Crystal; Symmetry; Theory; Result
NaZnSb; No. 194; ML-r2SCAN+rVV10; effective mass of holes 0.301 m_e
Ba6N3H2I; No. 164; ML-r2SCAN+rVV10; effective mass of holes 1.97 m_e
CsInSnCl6; No. 149; ML-r2SCAN+rVV10; effective mass of holes 16.8 m_e
K4I3Cl; I-42m; ML-r2SCAN+rVV10; effective mass of holes 2.74 m_e
HfCu4Ag6Te2O15; No. 47; ML-r2SCAN; effective mass of holes 2.85 m_e
La2TlSb3AsF24; No. 2; ML-r2SCAN+rVV10; effective mass of holes 20.0 m_e
Na3Mn2I2F5; No. 139; ML-r2SCAN+U+rVV10; effective mass of holes 2.08 m_e
Ba3Ga6Te8S4; No. 2; ML-r2SCAN+rVV10; effective mass of holes 1.01 m_e
Mn6H9BBr3As; No. 14; ML-r2SCAN+rVV10; effective mass of holes 4.6 m_e
Mg3Zn3CdCu4F22; No. 31; ML-r2SCAN+U; effective mass of holes 18.6 m_e
Rb3Zr3CuAg2S9; No. 99; ML-r2SCAN; effective mass of holes 0.88 m_e
Y(OH)2Cl; No. 62; ML-r2SCAN+rVV10; effective mass of holes 1.74 m_e
K2ThH6; No. 128; ML-r2SCAN+rVV10; effective mass of holes 1.23 m_e
MgMn9Cr2GaO20; P-1; ML-r2SCAN+rVV10; effective mass of holes 3.6 m_e
Cs3SCl; No. 62; ML-r2SCAN+rVV10; effective mass of holes 6.8 m_e
C8H8O2S2; P-1; ML-r2SCAN+rVV10; effective mass of holes 4.4 m_e
SmTm2Mn6O15; No. 55; ML-r2SCAN; effective mass of holes 3.7 m_e
FrYCl6; P-31m; ML-r2SCAN+U+rVV10; effective mass of holes 4.8 m_e
B10H10AgIN4O4S; No. 18; ML-r2SCAN+rVV10; effective mass of holes 3.5 m_e
RbCrCoCl6; No. 5; ML-r2SCAN+U+rVV10; effective mass of holes 11.7 m_e
C14H14Cl2CuN2O2; No. 2; ML-r2SCAN+rVV10; effective mass of holes 15.7 m_e
Ba2Al2Te5; P1; ML-HSE06 with spin-orbit coupling where it matters, averaged at 300 K, over all directions; direction-averaged hole mass from HSE06 0.79 m_e
K3BiSe3; No. 198; ML-r2SCAN+rVV10; effective mass of holes 8.7 m_e
ZrZn2SiGe2O10; P-1; ML-r2SCAN; effective mass of holes 4.3 m_e